Neural-network predictions for real and hypothetical materials (not calculations)

When Au6OsCu2TiSc9(0 0 1) surface (C2/m) is calculated with ML-DFT-r2SCAN, the surface energy is 1.39 J/m2. When Zn(0001) on LiF(001) (rock salt structure) is calculated with ML-r2SCAN+rVV10 (remark: this method failed a lab check), the work of separation is 0.28 J/m². When CaSe (Fm-3m) is calculated with ML-r2SCAN and r2SCAN+rVV10, the electronic permittivity is 5.09. When Al6Cu6Th (Immm) is calculated with ML-r2SCAN+rVV10, the predicted band gap is 0.00 eV.